ML-r2SCAN+SOC predicts that CeSrNa₂SiO₆ (Cmc2₁, No. 36) has a k-linear conduction-band spin-splitting coefficient of 0.0620 eV Å.
ML-r2SCAN+SOC predicts that Zr₅Sc₂O₁₃ (R3, No. 146) has a valence-band spin-splitting constant of 0.0545 eV Å.
ML-r²SCAN predicts that Au₃Ba₄ (C2/m, No. 12) has an interband ε2 at 1.5 eV of 16.9.
ML-r2SCAN+rVV10 predicts that Si₂₈H₅₅N₁₇ glass (ρ = 1.639 g/cm³) (remark: a learned potential made the glass) has a bond length (mean) of 1.810 angstrom.